ML-r2SCANh predicts that the indium tantalum oxide In₂TaO₅ [C2/c] (remark: without LO-TO splitting) has a highest phonon wavenumber at q = 0 (without LO–TO splitting) of 840 cm^-1.

ML-HSE06+SOC gives In0.3125Ga0.6875As0.75Sb0.25/In0.125Al0.1875Ga0.6875As0.5625Sb0.4375 on GaSb(001) (remark: this method failed a lab check) a ΔEc (In₀.₁₂₅Al₀.₁₈₇₅Ga₀.₆₈₇₅As₀.₅₆₂₅Sb₀.₄₃₇₅ relative to In₀.₃₁₂₅Ga₀.₆₈₇₅As₀.₇₅Sb₀.₂₅) of 0.38 eV.

ML-HSE06+SOC gives In0.3125Ga0.6875As0.125Sb0.875/In0.4375Al0.5625As0.375Sb0.625 on InAs0.875Sb0.125(110) (remark: this method failed a lab check) a ΔEc (In₀.₄₃₇₅Al₀.₅₆₂₅As₀.₃₇₅Sb₀.₆₂₅ relative to In₀.₃₁₂₅Ga₀.₆₈₇₅As₀.₁₂₅Sb₀.₈₇₅) of 0.33 eV.

ML-DD-r2SCANH with spin-orbit coupling predicts that the calcium lead titanium oxide CaPbTi₂O₆ [P3] has an estimated band-gap energy of 3.77 eV.

ML-r2SCAN+rVV10 with HSE06 band edges gives Ni(111)/Ta₂O₅(110) (B-type pentoxide structure) an n-type Schottky barrier of 1.87 eV.

ML-r2SCAN+rVV10 with HSE06 band edges predicts that an As_Te center in magnesium zinc telluride MgZn₂Te₃ [Cc] (at the allowed chemical potentials that minimize its formation energy) (remark: further charges may be stable) has a formation energy with the Fermi level at midgap of 0.18 eV.

ML-DFT-HSE06 predicts that intermetallic Pd₇InAl₂ [I4/mmm] has an estimated band-gap energy of 0.00 eV.

ML-DFT-HSE06 predicts that MgGa6Sn5 [Cmmm] has an estimated band-gap energy of 0.00 eV.

ML-PBE0 gives the zinc lead oxide ZnPbO₃ [Pnma] (remark: without LO-TO splitting) a highest phonon wavenumber at q = 0 (without LO–TO splitting) of 598 cm^-1.

ML-r2SCAN+rVV10 predicts that Fm-3m Pt(111) on Pmn21 Cu2CdSiSe4(010) (remark: this method failed a lab check) has an interfacial work of separation of 1.46 J m-2.

ML-DFT-r2SCAN gives the (101̄0) face of manganese rhodium phosphide MnRhP [P6̄2m] a surface energy of 1.61 J m-2.

ML-r2SCAN with HSE06's shift predicts that amorphous Ge37Si18Sb7S38 (remark: a learned potential made the glass; this method failed a lab check) has an estimated Tauc band gap of 0.88 eV.

ML-r2SCAN+rVV10 with HSE06 band edges gives tetragonal CuAl₂(110) on tetragonal Cu₂ZnSiTe₄(001) (remark: this method failed a lab check) an n-type Schottky barrier of 0.33 eV.

ML-DFT-r2SCAN gives amorphous SiO2/HfO2 with an oxide layer of 75% Ca and 25% Ba (remark: a learned potential made the glass; this method failed a lab check; the HfO2 is largely crystalline) a Vth change of -1.045 V.

ML-DFT-HSE06 predicts that amorphous Y₀.₄₃Si₀.₃₆La₀.₂₁O₁.₁N₀.₃₉ (remark: a learned potential made the glass) has an estimated bandgap with tail states of 4.13 eV.

ML-DFT-r2SCAN predicts that the barium magnesium fluoride BaMg₂F₆ [C2] has an electronic contribution to the dielectric constant from r2SCAN of 2.01.

ML-DFT-r2SCAN gives a Li₃RbTa₂Nb₂O₁₂(100) slab [Pn3̄] an ionization energy of 5.75 eV.

ML-r2SCAN+rVV10 with HSE06 band edges predicts that fcc Pt(100) on monoclinic AlWO₄(201̄) (remark: this method failed a lab check) has an n-type Schottky barrier of 0.49 eV.

ML-DFT-HSE06 gives Be on B's site in Ca3BN3 [P4/mmm] (remark: further charges may be stable) a (0/1−) charge transition level above the VBM of 0.00 eV.

ML-DFT-r2SCAN predicts that the (001) surface of La3CSe [Cmcm] has a work function φ of 2.65 eV.

ML-r2SCAN+rVV10 gives the TiSi₂(001) (Fddd)/cubic PbTe(100) interface (remark: this method failed a lab check) an interfacial work of separation of 1.13 J m-2.

ML-r2SCAN+rVV10 gives a neutral As vacancy in Ga4Sb3As [Pmn21] (As-rich) a formation energy E_f of 3.30 eV.

ML-r2SCAN+rVV10 gives a wurtz-stannite Ag₂CdGeS₄(010) slab a surface energy of 0.31 J m-2.

ML-DFT-r2SCAN gives the strontium cobalt silicide SrCo₄Si₆ [I4̄2m] a ħω_p of 2.64 eV.

ML-DFT-r2SCAN gives the (112̄1) face of technetium platinum boride TcPt₃B₂ [P6/mmm] a work function φ of 5.25 eV.

ML-r2SCANh predicts that Lu₂AlP₃O₁₂ [P6₃/m] has an εs of 7.0.

ML-DFT-r2SCAN predicts that amorphous La₀.₇Si₀.₃O₁.₂₈N₀.₂₄ (remark: a learned potential made the glass) has an estimated bandgap with tail states of 3.28 eV.

ML-r2SCAN+U gives Cu₂O₃F [Imma] (remark: without LO-TO splitting) a highest phonon wavenumber at q = 0 (without LO–TO splitting) of 857 cm^-1.

ML-DFT-r2SCAN gives amorphous Ni60Al32La5Ta3 (remark: a learned potential made the glass; the modulus is about 15% above a fully relaxed glass's) a modulus of elasticity in tension of 113 GPa.

an ML model of the study of a defect (r2SCAN+rVV10, against HSE06's band edges, with one trapped carrier's self-interaction removed) predicts that a Be_In center in InTeAt [P3̄m1] (remark: further charges may be stable) has a formation energy of the defect with the Fermi level at mid-gap, under growth conditions that favour it of 0.66 eV.

ML-DFT-r2SCAN predicts that Y₁₄CoGe₄Te₁₄S₂ [C2/m] has an εs of 21.6.

ML-DFT-r2SCAN gives a cobalt monogermanide(011) slab [Pnma] a surface energy of 1.66 J m-2.